Estimates, from a fitted model

For each compound: ML-estimated Debye temperature [K]; ML-estimated bulk modulus K [GPa]
La0.4Sm0.6Nb0.97Sb2 is 251 84
Rb2Te2As is 131 13.6
cubic Ba2Al0.98As0.02 [Fd-3m] is 142 17.8
Li4AgCd2AlGe3 is 298 57
Tb6CoTe2 is 197 58
Ta4SnS8 is 268 75
Ta0.6W0.4B is 540 327
B2OCo2Tm is 474 208
Y2MnC4 is 470 133
GaNiSrO is 321 90
SrAl0.58Ga0.42Ge is 283 51
YRh4Si4 is 459 189
TiIrSe is 305 154
LaEuCl3 is 195 31.6
cubic BiCs3Se3 [P213] is 113 12.7
Fe0.91Co0.09Sb2S4 is 241 36.5
RbZrAgTe3 is 145 26.6
ScSbF8 is 327 26.4
CaAu0.7Cu0.3As is 241 65
Lu2Zr2O7 is 500 171
Lu0.87Sc0.13MnGe is 312 102
Zr3As is 269 119
ScSi4B4 [I41/acd] is 831 146
Zn3Cr2As6 is 271 73
Sr9Pr2Ge12Ir12Ru is 230 110
Ti2AlIn0.86N0.14 is 399 110
GdPdSb2 is 218 80
HoGeIr is 295 150
Rh0.93Ru0.07 is 472 265
LaGdTe2Se is 198 54
RhPt3 is 277 265
KRh2Mg2 is 241 51